Surrogate-model predictions

At the ML-HSE06 level, one Fe atom in an interstitial position immediately neighbouring the As-on-Si substitution in silicon (remark: shallow levels aren't counted) shows a transition level above valence band (+2/+1) of 0.29 eV.